formula, symmetry, theory, interband ε2 at 0.5 eV
MnWRhIn, F-43m, ML-r2SCAN meta-GGA, 39.5